Approximate values from a learned model for real and hypothetical materials:

Crystal; Symmetry; Method; States at Fermi level with spin-orbit coupling [per eV per atom]
La₈Sc₂In₂Cu₂Au; P-6m2; ML-r²SCAN; 0.95
Sr4PtBi3; P4/mmm; ML-r²SCAN; 0.428